Rough figures, taken from calculations and perturbed at random.

The approximate r²SCAN migration barrier in all three dimensions for silicon diffusing interstitially in diamond-cubic germanium (Fd$\bar{3}$m, q = 0) is about 1.0 eV.
The approximate HSE result for the E$_{bind}$ (neutral pair from neutral constituents, positive means attraction) of the copper–hafnium complex (Cu$_\text{i}$–Hf$_\text{Si}$) in alpha-quartz silica is 1.14 eV.
With approximate HSE, the E$_{bind}$ (neutral pair from neutral constituents, positive means attraction) for Ga on Zr's site next to Hf on Zr's site in monoclinic ZrO2 (P21/c) is about 0.2 eV.
The approximate HSE data give the (-/2-) thermodynamic transition level above the valence band edge for the bismuth–gold complex (Bi$_\text{Si}$–Au$_\text{Si}$) in diamond cubic silicon (Fd$\bar{3}$m) (remark: at or just beyond a band edge in HSE06) as 1.5 eV.
For a-Al$_{2}$O$_{3}$ with a crystalline WZrN$_{2}$ overlayer (remark: a learned potential made the glass), approximate r²SCAN gives the W$_{sep}$ (unrelaxed) as 1.44 J/m².
Estimated 2D migration barrier in the (0 0 1) plane for bromine diffusing interstitially in bulk 2H-tungsten disulfide (P6$_{3}$/mmc, q = +1) (approximate HSE): about 0.04 eV.
With approximate HSE, the metastable (4+/3+) thermodynamic transition level below the conduction band edge for the sulfur–calcium complex (S$_\text{O}$–Ca$_\text{Hf}$) in monoclinic hafnium oxide (P2$_{1}$/c) (remark: Ca_Hf–S_O(+4) may not be converged) is 3.48 eV.
Q: What is the approximate r²SCAN (0/2-) thermodynamic transition level above the valence band edge for the silicon–silicon complex (Si$_\text{Al}$–Si$_\text{Al}$) in θ-alumina (C2/m)? A: 5.47 eV.
If approximate HSE is used for the hafnium–aluminum complex (Hf$_\text{In}$–Al$_\text{In}$) in bixbyite indium oxide, the resulting E$_{bind}$ (neutral pair from neutral constituents, positive means attraction) is about 0.49 eV.
With approximate HSE, the E$_{bind}$ (Fermi level at the conduction band minimum, positive means attraction) for the hydrogen–bismuth complex (H$_\text{i}$–Bi$_\text{Si}$) in c-silicon is about 1.59 eV.
For the vacancy–silicon complex (V$_\text{In}$–Si$_\text{In}$) in cubic indium oxide (remark: the host may rearrange around Si_In–v_In(+3); v_In(+2) can rearrange into a lower defect; the host may rearrange around v_In(+2)), the approximate HSE E$_{bind}$ ((Si$_\text{In}$–V$_\text{In}$)$^{3+}$ formed from Si$_\text{In}^{+}$ + V$_\text{In}^{2+}$, positive means attraction) is about 0.89 eV.
In the approximate HSE description of the tin–cadmium complex (Sn$_\text{In}$–Cd$_\text{In}$) in zincblende indium phosphide (F$\bar{4}$3m), the E$_{bind}$ (neutral pair from neutral constituents, positive means attraction) is 2.06 eV.
Method: approximate r²SCAN; property: E(impurity in Ge) − E(impurity in Si); structure: Zn replacing Ge or Si at the interface between Ge and the Si(110) substrate (1.59·10¹⁴ at./cm²); value: -0.92 eV.
The approximate HSE prediction for the E$_{bind}$ ((Zn$_\text{Ga}$–Zn$_\text{Ga}$)$^{+}$ formed from Zn$_\text{Ga}^{0}$ + Zn$_\text{Ga}^{+}$, positive means attraction) of the zinc–zinc complex (Zn$_\text{Ga}$–Zn$_\text{Ga}$) in InGaZnO$_{4}$ (IGZO) (P2/m, ordered arrangement of the alloy atoms) is about 0.23 eV.
Based on approximate HSE, the E$_{bind}$ (neutral pair from neutral constituents, positive means attraction) for the silicon–sulfur complex (Si$_\text{C}$–S$_\text{C}$) in C (carbon) (Fd$\bar{3}$m) is estimated at -0.3 eV.
